Machine-learning estimates for possibly hypothetical materials.

ML-DFT (r2SCAN) predicts that orthorhombic ordered CdTe<sub>0.75</sub>Se<sub>0.25</sub> (Pmm2, No. 25) has a m<sub>h</sub> of 0.51 m_e.
ML-r²SCAN+rVV10 predicts that monoclinic Cu<sub>2</sub>As<sub>4</sub>S<sub>3</sub>Cl<sub>2</sub> (P2<sub>1</sub>/m, No. 11) has a m<sub>h</sub> of 2.31 m_e.
ML-HSE06 with spin-orbit coupling where it matters, averaged at 300 K, over all directions predicts that SiGeTe2Pt2 (P213) has an average effective mass of holes with the HSE06 hybrid functional of 0.244 m_e.
ML-DFT (r2SCAN) gives triclinic Y<sub>3</sub>Sc<sub>3</sub>Al<sub>2</sub>SiS<sub>14</sub> (P-1, No. 2) a m<sub>h</sub> of 2.03 m_e.
ML-r²SCAN+rVV10 predicts that monoclinic C<sub>10</sub>H<sub>14</sub>F<sub>2</sub>N<sub>10</sub>O (P2/c, No. 13) has a m<sub>h</sub> of 8.3 m_e.
ML-DFT (r2SCAN) gives monoclinic TlCuH<sub>2</sub>I<sub>8</sub> (C2/c, No. 15) a m<sub>h</sub> of 1.48 m_e.
ML-HSE06 with spin-orbit coupling where it matters, averaged at 300 K, over all directions predicts that Y2CdSe4 (Fd-3m) has an average effective mass of holes with the HSE06 hybrid functional of 0.78 m_e.
ML-r²SCAN+rVV10 gives AgLiThSe3 (Cmcm) a m<sub>h</sub> of 1.07 m_e.
ML-r²SCAN+rVV10 predicts that LiICl2 (C2/m) has a m<sub>h</sub> of 1.33 m_e.
ML-DFT (r2SCAN) predicts that rhombohedral ScIn<sub>2</sub>CrS<sub>6</sub> (R3, No. 146) has a m<sub>h</sub> of 1.75 m_e.
ML-DFT (r2SCAN) predicts that La4LuBiV6O24 (R3) has a m<sub>h</sub> of 9.4 m_e.
ML-r²SCAN+rVV10 gives orthorhombic Sr<sub>4</sub>Hf<sub>3</sub>Si(BO<sub>3</sub>)<sub>8</sub> (Ccc2, No. 37) a m<sub>h</sub> of 9.4 m_e.
ML-r²SCAN+U gives RaMn(PO4)2 (C2/m) a m<sub>h</sub> of 3.2 m_e.
ML-DFT (r2SCAN) gives triclinic Sr<sub>5</sub>V<sub>3</sub>O<sub>12</sub>Br (P-1, No. 2) a m<sub>h</sub> of 11.5 m_e.
ML-DFT (r2SCAN) gives monoclinic RbBaNbO<sub>4</sub> (P2<sub>1</sub>/c, No. 14) a m<sub>h</sub> of 10.3 m_e.
ML-r²SCAN+rVV10 gives orthorhombic Y<sub>2</sub>SnSe<sub>4</sub> (Cmcm, No. 63) a m<sub>h</sub> of 0.65 m_e.
ML-DFT (r2SCAN) gives monoclinic Ca<sub>2</sub>Al<sub>2</sub>Sn<sub>2</sub>O<sub>9</sub> (Cm, No. 8) a m<sub>h</sub> of 4.2 m_e.
ML-DFT (r2SCAN) gives rhombohedral Ca<sub>2</sub>Ga<sub>2</sub>Sn<sub>2</sub>O<sub>9</sub> (R32, No. 155) a m<sub>h</sub> of 6.0 m_e.
ML-r²SCAN+rVV10 gives monoclinic C<sub>11</sub>H<sub>8</sub>Cl<sub>2</sub>N<sub>2</sub>OZn (C2/c, No. 15) a m<sub>h</sub> of 6.0 m_e.
ML-HSE06 with spin-orbit coupling where it matters, averaged at 300 K, over all directions gives orthorhombic ordered Cd<sub>0.8</sub>Zn<sub>0.2</sub>S (Cmc2<sub>1</sub>, No. 36) an average effective mass of holes with the HSE06 hybrid functional of 1.13 m_e.
ML-DFT (r2SCAN) predicts that tetragonal ordered ZnTe<sub>0.5</sub>Se<sub>0.5</sub> (P-4m2, No. 115) has a m<sub>h</sub> of 0.50 m_e.
ML-DFT (r2SCAN) predicts that BaBe2V2O8 (Pmmm) has a m<sub>h</sub> of 4.2 m_e.
ML-DFT (r2SCAN) gives rhombohedral Cs<sub>15</sub>K<sub>6</sub>Rb<sub>9</sub>Tl<sub>10</sub>F<sub>40</sub> (R-3m, No. 166) a m<sub>h</sub> of 6.5 m_e.
ML-r²SCAN+rVV10 predicts that Rb8I4Br3Cl (R-3m) has a m<sub>h</sub> of 4.6 m_e.